IrAcSe3 in Pnma, #62, H interstitial; an ML model of the study of a defect (r2SCAN+rVV10, against HSE06's band edges) (remark: further charges may be stable); defect's formation energy in mid-gap, under the growth that favours it: 1.63 eV
Sc2GeTe4 in C2/m, N on Te's site; an ML model of the study of a defect (r2SCAN+rVV10, against HSE06's band edges) (remark: further charges may be stable); defect's formation energy in mid-gap, under the growth that favours it: 1.14 eV
Cd2GeAs4 in Pnma, #62, Si interstitial; an ML model of the study of a defect (r2SCAN, against HSE06's band edges) (remark: further charges may be stable); defect's formation energy in mid-gap, under the growth that favours it: 2.91 eV
GaO in Pbca, #61, N atom occupying an O lattice site, at the defect's most favorable μ limit; ML-r2SCAN with HSE06 band edges (remark: further charges may be stable); formation energy with Fermi level in mid gap: 1.70 eV
SnMgSb2 in I-42d, #122, Al atom occupying a Mg lattice site, at the defect's most favorable μ limit; ML-r2SCAN+rVV10 with HSE06 band edges (remark: further charges may be stable); formation energy with Fermi level in mid gap: 0.35 eV
NdGa7O12 in Ibca, #73, Ga antisite on the Nd site, at the defect's most favorable μ limit; ML-r2SCAN with HSE06 band edges (remark: further charges may be stable); formation energy with Fermi level in mid gap: 1.70 eV
Zr2N2Se in P63/mmc, #194, As atom occupying a Se lattice site, at the defect's most favorable μ limit; ML-r2SCAN with HSE06 band edges (remark: further charges may be stable); formation energy with Fermi level in mid gap: 0.41 eV
SnTiO3 in P21/m, #11, Ta atom occupying a Ti lattice site, at the defect's most favorable μ limit; ML-r2SCAN+rVV10 with HSE06 band edges (remark: further charges may be stable); formation energy with Fermi level in mid gap: 0.62 eV
AlInO3 in P63/mmc, #194, Mg atom occupying an In lattice site, at the defect's most favorable μ limit; ML-r2SCAN with HSE06 band edges (remark: further charges may be stable); formation energy with Fermi level in mid gap: 0.76 eV
HgSe in P3221, #154, N atom occupying a Se lattice site, at the defect's most favorable μ limit; ML-r2SCAN+rVV10 with HSE06 band edges (remark: further charges may be stable); formation energy with Fermi level in mid gap: 3.89 eV
Be4Te3Se in P-4m2, #115, Li atom occupying a Be lattice site, at the defect's most favorable μ limit; ML-r2SCAN with HSE06 band edges (remark: further charges may be stable); formation energy with Fermi level in mid gap: -0.07 eV
Cu3SrO4 in Pmn21, Cu on Sr's site, in the growth that favours it most; ML-r2SCAN with HSE06 band edges (remark: further charges may be stable); formation energy with Fermi level in mid gap: 1.26 eV
InMg3AgS5 in P1, #1, P atom occupying a S lattice site; an ML model of the study of a defect (r2SCAN, against HSE06's band edges, with one trapped carrier's self-interaction removed) (remark: further charges may be stable); defect's formation energy in mid-gap, under the growth that favours it: 2.09 eV
orthorhombic Zr3N4, H interstitial; an ML model of the study of a defect (r2SCAN, against HSE06's band edges) (remark: further charges may be stable); defect's formation energy in mid-gap, under the growth that favours it: 0.66 eV
Bi2SnCs5P in P21/c, #14, vacancy on the Bi sublattice, at the defect's most favorable μ limit; ML-r2SCAN+rVV10 with HSE06 band edges (remark: further charges may be stable); formation energy with Fermi level in mid gap: 0.80 eV
CdZnSe2 in P-4m2, Al on Zn's site, in the growth that favours it most; ML-r2SCAN+rVV10 with HSE06 band edges (remark: further charges may be stable); formation energy with Fermi level in mid gap: -0.47 eV
FeSe2 in Pnnm, #58, Sb atom occupying a Se lattice site, at the defect's most favorable μ limit; ML-r2SCAN with HSE06 band edges (remark: further charges may be stable); formation energy with Fermi level in mid gap: 1.68 eV
Cr3ScMg2S8 in R-3m, #166, S antisite on the Sc site, at the defect's most favorable μ limit; ML-r2SCAN+rVV10 with HSE06 band edges (remark: further charges may be stable); formation energy with Fermi level in mid gap: 2.11 eV
Zn3O9S2 in P21/m, #11, Li interstitial, at the defect's most favorable μ limit; ML-r2SCAN with HSE06 band edges (remark: further charges may be stable); formation energy with Fermi level in mid gap: 0.61 eV
Sn2PtRuTa2 in I-42d, #122, N atom occupying a Sn lattice site, at the defect's most favorable μ limit; ML-r2SCAN with HSE06 band edges (remark: further charges may be stable); formation energy with Fermi level in mid gap: 6.20 eV
Al2GeO4F2 in Pnma, #62, Sm atom occupying an Al lattice site, at the defect's most favorable μ limit; ML-r2SCAN with HSE06 band edges (remark: further charges may be stable); formation energy with Fermi level in mid gap: 3.26 eV
ZnHgSi2P4 in I-4, #82, F interstitial; an ML model of the study of a defect (r2SCAN, against HSE06's band edges) (remark: further charges may be stable); defect's formation energy in mid-gap, under the growth that favours it: 1.83 eV
InCd3LiS5 in P1, #1, Si atom occupying a S lattice site; an ML model of the study of a defect (r2SCAN, against HSE06's band edges) (remark: further charges may be stable); defect's formation energy in mid-gap, under the growth that favours it: 3.24 eV
GeI2 in P63/m, #176, H interstitial; an ML model of the study of a defect (r2SCAN+rVV10, against HSE06's band edges) (remark: further charges may be stable); defect's formation energy in mid-gap, under the growth that favours it: 1.49 eV
AlTaO4 in C2/m, interstitial H; an ML model of the study of a defect (r2SCAN, against HSE06's band edges, with one trapped carrier's self-interaction removed) (remark: further charges may be stable); defect's formation energy in mid-gap, under the growth that favours it: 0.44 eV
ZnMgLa2Te5 in Cmc21, #36, Li atom occupying a Zn lattice site, at the defect's most favorable μ limit; ML-r2SCAN+rVV10 with HSE06 band edges (remark: further charges may be stable); formation energy with Fermi level in mid gap: 0.16 eV
Sn2S3 in Pnma, N on S's site, in the growth that favours it most; ML-r2SCAN+rVV10 with HSE06 band edges (remark: further charges may be stable); formation energy with Fermi level in mid gap: 2.33 eV
Nb2TeSe3I4 in P1, #1, H interstitial; an ML model of the study of a defect (r2SCAN+rVV10, against HSE06's band edges) (remark: further charges may be stable); defect's formation energy in mid-gap, under the growth that favours it: 1.57 eV
ScVO8Se2 in P21/c, #14, Cl atom occupying an O lattice site, at the defect's most favorable μ limit; ML-r2SCAN with HSE06 band edges (remark: further charges may be stable); formation energy with Fermi level in mid gap: 1.33 eV
ZnGaAsS in R3m, C on As's site, in the growth that favours it most; ML-r2SCAN with HSE06 band edges (remark: further charges may be stable); formation energy with Fermi level in mid gap: 1.19 eV
IrS2 in Pnma, #62, Br atom occupying a S lattice site, at the defect's most favorable μ limit; ML-r2SCAN with HSE06 band edges (remark: further charges may be stable); formation energy with Fermi level in mid gap: 1.21 eV
NbCu2KSe4 in Ama2, #40, Zr atom occupying a Nb lattice site; an ML model of the study of a defect (r2SCAN+rVV10, against HSE06's band edges) (remark: further charges may be stable); defect's formation energy in mid-gap, under the growth that favours it: 0.48 eV